A fitted model's guesses for known or invented materials

crystal; space group; theory; Abbe value
Ca2PdH4; Pnma; ML-r²SCAN shifted to the HSE06 gap; 7.2
C₆H₈MnN₂O₄S; #63; ML-r²SCAN+rVV10 shifted to the HSE06 gap; 34.1
Ba₇Mg₁₇InW₇N₃₁; #61; ML-r²SCAN shifted to the HSE06 gap; 18.2
Ge(VO)₂(PO₄)₂; #8; ML-r²SCAN+U shifted to the HSE06 gap; 22.9
BaSrW₂O₈; #119; ML-r²SCAN shifted to the HSE06 gap; 41.6
GeBr2F2; C2/c; ML-r²SCAN+rVV10 shifted to the HSE06 gap; 33.5
Mg2HfO2S2; I4/mmm; ML-r²SCAN shifted to the HSE06 gap; 20.7
C₁₂H₃₃F₁₂N₆NaO₁₂Ge₂; #2; ML-r²SCAN+rVV10 shifted to the HSE06 gap; 65
Ba6Na4PbO12; Pbca; ML-r²SCAN shifted to the HSE06 gap; 15.1
Sr₈Zn₃Mo₃P₄O₃₀; #4; ML-r²SCAN shifted to the HSE06 gap; 37.1
Rb2Ga2P2S9; Pmn21; ML-r²SCAN+rVV10 shifted to the HSE06 gap; 20.3
Ba2SnS4; P63mc; ML-r²SCAN+rVV10 shifted to the HSE06 gap; 15.0
CaHAsO4; P1; ML-r²SCAN shifted to the HSE06 gap; 56.5
LaErPuAl₃I₁₈; #2; ML-r²SCAN+rVV10 shifted to the HSE06 gap; 23.1
S₇H₉FO₂; #15; ML-r²SCAN+rVV10 shifted to the HSE06 gap; 22.5
Ca₂CoFe(CO₃)₄; #11; ML-r²SCAN+U shifted to the HSE06 gap; 48.8
C₇H₇NbO₂; #11; ML-r²SCAN+rVV10 shifted to the HSE06 gap; 13.6
KLaMgS₃; #11; ML-r²SCAN+rVV10 shifted to the HSE06 gap; 16.9
C17H19BrP2O; P-1; ML-r²SCAN+rVV10 shifted to the HSE06 gap; 25.9
Ge₄SiO₄Te₂S₄; #82; ML-r²SCAN shifted to the HSE06 gap; 12.1
N₃₄H₂₆; #2; ML-r²SCAN+rVV10 shifted to the HSE06 gap; 46.6
TbCu(SeO₄)(OH)₃; #62; ML-r²SCAN shifted to the HSE06 gap; 53.7
BaSrTm4O8; Fd-3m; ML-r²SCAN shifted to the HSE06 gap; 43.8
La₅O₄(TeO₃)₂I₃; #12; ML-r²SCAN shifted to the HSE06 gap; 22.1